Surrogate-model predictions

| formula | functional | remark | work of separation [J/m²] |
|---|---|---|---|
| Si(111) [Fd-3m]/Bi2MgO6(110) [P42/mnm] interface | estimated r2SCAN+rVV10 | - | 5.5 |
| R-3 Ba2BiSbO6(11-20) on P42/mnm MnO2(100) | estimated r2SCAN+rVV10 | - | 1.5 |
| P-3m1 PtSe2(0001) on I4/mmm Sr2TiO4(001) | estimated r2SCAN+rVV10 | this method failed a lab check: work of separation | 0.4 |
| YNiSb(110) [F-43m]/PbSe(100) [Fm-3m] interface | estimated r2SCAN+rVV10 | - | 1.3 |